Surrogate-model predictions

ZrH2(101) [I4/mmm]/CaZn2As2(0001) [P-3m1]
functional: surrogate r²SCAN+rVV10
remark: this method failed a lab check: work of separation
work of separation: 1.3 J/m²

V3Sb(110) [Pm-3n]/BaHfN2(001) [P4/nmm]
functional: surrogate r²SCAN+rVV10
remark: this method failed a lab check: work of separation
work of separation: 2.6 J/m²

WO3(001) covered by NiAl(110)
functional: surrogate r²SCAN+rVV10
remark: this method failed a lab check: a work of adhesion's change between two substrates
work of separation: 1.2 J/m²

Fd-3m Bi2Ir2O7(111) on Fm-3m GeTe(111)
functional: surrogate r²SCAN+rVV10
remark: this method failed a lab check: work of separation
work of separation: 1.3 J/m²

Pm(0001) [P6_3/mmc]/CsH(100) [Fm-3m]
functional: surrogate r²SCAN+rVV10
remark: this method failed a lab check: work of separation
work of separation: 0.6 J/m²

ScNi2(100) [Fd-3m]/Y2Ti2O7(100) [Fd-3m]
functional: surrogate r²SCAN+rVV10
remark: this method failed a lab check: work of separation
work of separation: 2.7 J/m²

Po(100) [Pm-3m]/YPtSb(100) [F-43m]
functional: surrogate r²SCAN+rVV10
remark: this method failed a lab check: work of separation
work of separation: 1.2 J/m²

BaAg5(0001) [P6/mmm]/Nb2GaC(0001) [P6_3/mmc]
functional: surrogate r²SCAN+rVV10
work of separation: 3 J/m²